R-3m PtCoO2(11-20) on I-42d CuAlS2(101) was studied in ML-r2SCAN+rVV10 (remark: this method failed a lab check), where its work of interfacial separation equals 1.46 J m-2.
Within ML-r2SCAN+rVV10, Pm-3m BaZrO3(110) on P4/nmm CaHI(001) (remark: this method failed a lab check) is found to have a work of interfacial separation of 0.29 J m-2.